A fitted model's guesses.

an ML model of the study of adsorption in HSE06+D4 (starting from r²SCAN's structures) run on tetragonal CrTa4C4 in I4/m, (130) slab finished: CO adsorption energy (HSE06+D4) = -2.31 eV
an ML model of the study of adsorption in HSE06 (starting from r²SCAN's structures) run on cubic ordered NiGa0.5In0.5 in Fm-3m, (110) slab finished: CO adsorption energy (HSE06) = -1.41 eV
an ML model of the study of adsorption in HSE06 (starting from r²SCAN+rVV10's structures) run on trigonal Pt3GaGe5 in P3m1, (10-11) slab finished: hybrid-DFT (HSE06) adsorption energy for *S = -0.27 eV
an ML model of the study of adsorption in HSE06+D4 (starting from r²SCAN's structures) run on hexagonal TiAu2 in P6/mmm, (10-11) slab finished: H* adsorption energy ΔE_ads (hybrid DFT, HSE06+D4) = -0.37 eV
ML-RPBE run on tetragonal Ti2IrAg2 in I4/mmm, (107) slab finished: ΔE_S (RPBE) = -2.49 eV
an ML model of the study of adsorption in HSE06 (starting from r²SCAN+rVV10's structures) run on cubic copper tantalum sulfide (Cu3TaS4) in P-43m, (100) slab finished: hybrid-DFT (HSE06) adsorption energy for *O = 1.70 eV
ML-RPBE run on tetragonal TmFe2Ge2 in I4/mmm, (001) slab finished: RPBE Ead(CO) = -0.98 eV
ML-r2SCAN run on Ni2PCu in R-3m, (0001) surface finished: F adsorption energy (r2SCAN) = -0.53 eV